Machine-learning estimates, not calculations

Compound; Theory; Remark; Result
P6/mmm MgB2(10-10) on I41/amd HfSiO4(110); ML-estimated r2SCAN+rVV10; this method failed a lab check: work of separation; separation work 1.75 J/m^2
P2/c ScTaO4(010) on Immm Na2PtO2(011); ML-estimated r2SCAN+rVV10; -; separation work 1.15 J/m^2
R-3m B6O(0001) on Fm-3m Li2Te(111); ML-estimated r2SCAN+rVV10; -; separation work 0.73 J/m^2
Se(10-10) with a GaF3(0001) overlayer; ML-estimated r2SCAN+rVV10; -; separation work 0.37 J/m^2
TaNi2(001) with a HfH2(112) overlayer; ML-estimated r2SCAN+rVV10; -; separation work 3.58 J/m^2
Ni3Si(110) with a CaTi2O4(010) overlayer; ML-estimated r2SCAN+rVV10; -; separation work 2.64 J/m^2
TiS3(001) with a Mo2C(010) overlayer; ML-estimated r2SCAN+rVV10; this method failed a lab check: work of separation; separation work 2.16 J/m^2
Pnma Cr3C(001) on R3m GeTe(11-20); ML-estimated r2SCAN+rVV10; this method failed a lab check: work of separation; separation work 2.82 J/m^2
Fm-3m Ir2P(111) on Pnma Ir2Si(001); ML-estimated r2SCAN+rVV10; -; separation work 3.54 J/m^2
YCu5(0001) with a Pa(110) overlayer; ML-estimated r2SCAN+rVV10; -; separation work 3.38 J/m^2
CuAlTe2(001) with an Au(111) overlayer; ML-estimated r2SCAN+rVV10; this method failed a lab check: work of separation; separation work 1.05 J/m^2
Sc(0001) deposited on corundum-type Ga2O3(0001); ML-estimated r2SCAN+rVV10; this method failed a lab check: a work of adhesion's change between two substrates; ideal work of separation (W_sep) 3.08 J/m^2
Cu3Au(111) deposited on C54-type TiSi2(001); ML-estimated r2SCAN+rVV10; this method has passed no lab check, and failed one on pairs that react; ideal work of separation (W_sep) 3.07 J/m^2
Nb5B6(010) with a Ni3B(001) overlayer; ML-estimated r2SCAN+rVV10; -; separation work 5.38 J/m^2
CaHCl(001) with a bcc W(100) overlayer; ML-estimated r2SCAN+rVV10; this method failed a lab check: work of separation; separation work 0.58 J/m^2
Fe2B(101) with a hexagonal Co(10-10) overlayer; ML-estimated r2SCAN+rVV10; -; separation work 4.7 J/m^2
Li2S(110) with a Ti3Al(0001) overlayer; ML-estimated r2SCAN+rVV10; this method failed a lab check: work of separation; separation work 1.3 J/m^2
Pbam Y4C5(010) on P42/mnm RuO2(110); ML-estimated r2SCAN+rVV10; -; separation work 4.25 J/m^2
ZnSnF6(01-12) with a CuSe2(010) overlayer; ML-estimated r2SCAN+rVV10; this method failed a lab check: work of separation; separation work 0.31 J/m^2
ThS2(011) with an Ac(110) overlayer; ML-estimated r2SCAN+rVV10; this method failed a lab check: work of separation; separation work 1.73 J/m^2
LaMg3(100) with a Cu(100) overlayer; ML-estimated r2SCAN+rVV10; -; separation work 2.24 J/m^2
Rb2Se(111) with a HfIr3(111) overlayer; ML-estimated r2SCAN+rVV10; this method failed a lab check: work of separation; separation work 1.01 J/m^2
Cmcm La3TaO7(110) on C2/c GdNbO4(22-1); ML-estimated r2SCAN+rVV10; -; separation work 1.7 J/m^2
Al(100) with a ScAl3(111) overlayer; ML-estimated r2SCAN+rVV10; -; separation work 2.01 J/m^2
HfS2(0001) with a WN(0001) overlayer; ML-estimated r2SCAN+rVV10; this method failed a lab check: work of separation; separation work 1.54 J/m^2
P4/nmm LaOCl(001) on P63/mmc MnTe(0001); ML-estimated r2SCAN+rVV10; -; separation work 0.22 J/m^2
Ba2ZnAs2(010) with a Pt2Ge(10-11) overlayer; ML-estimated r2SCAN+rVV10; this method failed a lab check: work of separation; separation work 1.75 J/m^2
P6/mmm YSi2(10-10) on P-6m2 LiPd(10-10); ML-estimated r2SCAN+rVV10; -; separation work 3.2 J/m^2
Cs2HgO2(110) with a LaMg(110) overlayer; ML-estimated r2SCAN+rVV10; this method failed a lab check: work of separation; separation work 2.43 J/m^2
Fm-3m LuS(100) on I-42d CuGaS2(110); ML-estimated r2SCAN+rVV10; this method failed a lab check: work of separation; separation work 1.3 J/m^2
NiTiO3(0001) with a Rh2P(111) overlayer; ML-estimated r2SCAN+rVV10; this method failed a lab check: work of separation; separation work 1.3 J/m^2
Mo(111) with a HfTe2(0001) overlayer; ML-estimated r2SCAN+rVV10; -; separation work 1.56 J/m^2